Machine-learning estimates, not calculations

CrB(021) on a TiB2(10-12) substrate
functional: ML-r2SCAN+rVV10
separation work: 5.65 J/m^2

NbGe2(0001) on a RuAl(110) substrate
functional: ML-r2SCAN+rVV10
separation work: 4.16 J/m^2

R-3m Bi(0001) on Fm-3m AgBr(110)
functional: ML-r2SCAN+rVV10
remark: this method failed a lab check: work of separation
separation work: 0.5 J/m^2

Nb4O5(100) on a Ba2NF(10-14) substrate
functional: ML-r2SCAN+rVV10
remark: this method failed a lab check: work of separation
separation work: 1.83 J/m^2

NaTaO3(120) (orthorhombic perovskite structure) covered by Ca(001)
functional: ML-r2SCAN+rVV10
remark: this method failed a lab check: a work of adhesion's change between two substrates
ideal work of separation (W_sep): 1.29 J/m^2

ScPt(110) on a Dy2O2Te(103) substrate
functional: ML-r2SCAN+rVV10
remark: this method failed a lab check: work of separation
separation work: 1.54 J/m^2

LiZn(111) on a NdGa2(10-11) substrate
functional: ML-r2SCAN+rVV10
separation work: 1.57 J/m^2

Pbam Y4C5(010) on Pnma NiGe(011)
functional: ML-r2SCAN+rVV10
separation work: 2.44 J/m^2

Ti3O(0001) on a Li3P(10-10) substrate
functional: ML-r2SCAN+rVV10
remark: this method failed a lab check: work of separation
separation work: 1.66 J/m^2

Pm-3m SrHg(100) on C2/c Y2MoO6(100)
functional: ML-r2SCAN+rVV10
remark: this method failed a lab check: work of separation
separation work: 2.16 J/m^2

MgAl2O4(100) on a K2PtS2(001) substrate
functional: ML-r2SCAN+rVV10
separation work: 0.7 J/m^2

I41/amd Sn(100) on C2/m NbTe2(20-1)
functional: ML-r2SCAN+rVV10
separation work: 0.52 J/m^2

TaAs(103) on a cubic ZrO2(110) substrate
functional: ML-r2SCAN+rVV10
remark: this method failed a lab check: work of separation
separation work: 1.21 J/m^2

P6/mmm ScB2(0001) on Pm-3m Cu3Au(100)
functional: ML-r2SCAN+rVV10
separation work: 4.62 J/m^2

CrB4(001) on a Ti2O(0001) substrate
functional: ML-r2SCAN+rVV10
separation work: 5.36 J/m^2

MoC(10-11) on an AgAuF4(110) substrate
functional: ML-r2SCAN+rVV10
remark: this method failed a lab check: work of separation
separation work: 2.99 J/m^2